Machine-learning estimates, not calculations

ML-estimated HSE06 predicts that Mo on Ga's site next to a vacancy of O in beta-Ga2O3 [C2/m] has a pair binding energy at total charge +4 of -1.22 eV.
ML-predicted HSE06 predicts that a phosphorus atom occupying an aluminum site beside iodine at an oxygen site in θ-Al2O3 has an energy gain upon I_O(+1) + P_Al(+2) → I_O–P_Al(+3) of -0.68 eV.
ML-estimated HSE06 predicts that Ti on Zn's site next to interstitial C in cubic ZnS has a binding energy with pair and constituents neutral of 1.48 eV.
surrogate HSE06 gives Cd on Ga's site next to Ti on Ga's site in cubic GaAs a binding energy for Cd_Ga(-1) + Ti_Ga(+1) → Cd_Ga–Ti_Ga(0) of 0.37 eV.
ML-estimated HSE06 predicts that Mn at a site normally held by Hf paired with an extra Cu atom between lattice sites at nearest-neighbour distance in baddeleyite-type HfO2 has a binding energy (positive if they attract) (Mn_Hf(-1) + Cu_i(+2) → Mn_Hf–Cu_i(+1)) of 1.34 eV.
ML-estimated HSE06 predicts that interstitial K beside a P_Si substitution in alpha-quartz SiO2 has a neutral binding energy of 3.98 eV.
ML-estimated HSE06 predicts that the P_Hf-Sc_Zr complex in HfZrO4 [Pc] (an ordered alloy) has a charge-conserving binding energy for P_Hf(-3) + Sc_Zr(-1) → P_Hf–Sc_Zr(-4) of -0.19 eV.
surrogate HSE06 predicts that tungsten on the gallium site paired with tungsten at a gallium site in wurtzite GaN has a binding energy (positive if they attract) (W_Ga(+1) + W_Ga(+1) → W_Ga–W_Ga(+2)) of 0.09 eV.
ML-estimated HSE06 gives the Ge-on-Zr substitution paired with Li at a site normally held by Zr at nearest-neighbour distance in monoclinic ZrO2 a binding energy (positive if they attract) (Ge_Zr(0) + Li_Zr(-3) → Ge_Zr–Li_Zr(-3)) of 0.47 eV.
ML-HSE06 predicts that the first-neighbour pair formed by substitutional Te on the Si site and substitutional Be on the Si site in Si-I has a pair binding energy for a Fermi level at the conduction band's bottom of 1.55 eV.
surrogate HSE06 gives C on Si's site next to Cr on Ge's site in SiGe, ordered as zinc blende (the real alloy is random) a binding energy associated with C_Si(0) + Cr_Ge(0) → C_Si–Cr_Ge(0) of 0.38 eV.
ML-HSE06 predicts that Be on W's site next to Sr on W's site in bulk 2H-WS2 has a neutral binding energy of 2.13 eV.
ML-estimated HSE06 gives Ca on In's site next to Si on Ga's site in crystalline InGaZnO4, with Ga and Zn ordered in rows a neutral complex dissociation energy of 2.97 eV.
surrogate HSE06 predicts that Si on O's site next to W on Sn's site in rutile SnO2 has a binding energy at E_F = the valence band's top of -2.89 eV.
ML-HSE06 gives zinc at a titanium site beside indium at a strontium site in tetragonal SrTiO3 a stabilization energy of the pair in In_Sr(+1) + Zn_Ti(0) → In_Sr–Zn_Ti(+1) of 0.2 eV.
estimated HSE06 gives the first-neighbour pair formed by one Y atom in place of a host In atom and substitutional Sn on the In site in zinc-blende InP [F-43m] a binding energy for all-neutral constituents of 0 eV.
surrogate HSE06 predicts that Se on the As sublattice immediately neighbouring Si substituting for As in cubic BAs [F-43m] has a binding energy associated with Se_As(+1) + Si_As(-1) → Se_As–Si_As(0) of 0.43 eV.
ML-estimated HSE06 gives P occupying one C site directly beside Cl substituting for C in diamond (C) a reaction energy gain for Cl_C(+2) + P_C(+1) → Cl_C–P_C(+3) of -2.09 eV.
ML-estimated HSE06 predicts that one Mo atom in place of a host Ce atom immediately neighbouring the Be_Ce substitutional defect in fluorite CeO2 has a reaction energy gain for Be_Ce(-2) + Mo_Ce(+2) → Be_Ce–Mo_Ce(0) of 1.05 eV.
ML-predicted HSE06 gives Cl replacing an As atom paired with an extra, interstitial Na atom in zinc-blende AlAs a binding energy of the +3 complex of -0.72 eV.
surrogate HSE06 gives Sn occupying one Al site and one Ga atom in place of a host Al atom on neighbouring sites in wurtzite AlN a reaction energy gain for Ga_Al(0) + Sn_Al(-1) → Ga_Al–Sn_Al(-1) of 0.06 eV.
estimated HSE06 predicts that bismuth at a silicon site next to zirconium on the carbon site in 4H-SiC has a binding energy (attraction positive) for Bi_Si(+1) + Zr_C(+1) → Bi_Si–Zr_C(+2) of 0.29 eV.
ML-estimated HSE06 predicts that Ca at a site normally held by Ge in the first coordination shell of Ag at a site normally held by Ge in alpha-quartz GeO2 [P3121] has a complex binding energy for total charge -5 of -2.38 eV.
ML-HSE06 gives Hf at a site normally held by W and the Mo_W substitutional defect on neighbouring sites in 2H-WSe2 a binding energy (positive if they attract) (Hf_W(-1) + Mo_W(0) → Hf_W–Mo_W(-1)) of -0.07 eV.